# Learned estimates of DFT results for possibly hypothetical materials (not simulated directly)

According to ML-r²SCAN, orthorhombic Tl₂Sb₂MoC₂N₂O₂ [Pbcm] has an effective hole mass of 0.61 m_e. According to ML-HSE06 with spin-orbit coupling where it matters, averaged at 300 K, over all directions, Be2SeS [P63mc] has a direction-averaged hole mass from HSE06 of 0.64 m_e. According to ML-r²SCAN, TlAs2Pb5BrO12 [P63/m] has an effective hole mass of 2.28 m_e. According to ML-r2SCAN+rVV10, KTlCdAgCl5 [C2221] has an effective hole mass of 1.41 m_e. At the ML-r²SCAN level, monoclinic SrYBi₃RuO₁₁ [Cc] shows an effective hole mass of 4.7 m_e. At the ML-r²SCAN level, monoclinic Cs₈Rb₄Mg₃Te₃O₁₈ [C2/c] shows an effective hole mass of 16.1 m_e. At the ML-r2SCAN+rVV10 level, trigonal Cd₂AlAs(OH)₁₂ [P3̄] shows an effective hole mass of 8.6 m_e. At the ML-r2SCAN+rVV10 level, monoclinic SrSc₂I₈ [C2/m] shows an effective hole mass of 1.69 m_e. According to ML-r2SCAN+U, triclinic Li₂FeAs(P₂O₇)₂ [P1] has an effective hole mass of 8.8 m_e. According to ML-r2SCAN+U, CoGaTeO6 [P42nm] has an effective hole mass of 4.1 m_e. According to ML-r2SCAN+U, Hf4Tl9Co6Ni2Sb3O30 [I-42m] has an effective hole mass of 2.72 m_e. According to ML-r²SCAN, monoclinic Na₅WSbSe₂S₆ [Pm] has an effective hole mass of 2.48 m_e. According to ML-r²SCAN, orthorhombic Ga₂PdO₄F₂ [Pnma] has an effective hole mass of 2.77 m_e. At the ML-r2SCAN+rVV10 level, rhombohedral Li₅Sc₂TlCl₁₂ [R3̄] shows an effective hole mass of 1.93 m_e. At the ML-r2SCAN+U+rVV10 level, monoclinic KHgMnCl₅ [C2/c] shows an effective hole mass of 3.4 m_e. According to ML-r2SCAN+rVV10, orthorhombic Cs₂Ag₂TiSe₄ [C222] has an effective hole mass of 0.89 m_e.